SrBaFeV2O8 [P-1, no. 2] | ML-r2SCAN+U | first-order pressure coefficient of the electronic gap: -30 meV/GPa
MgN2H6Br2 [Pnma, no. 62] | ML-r2SCAN+rVV10 | first-order pressure coefficient of the electronic gap: 131 meV/GPa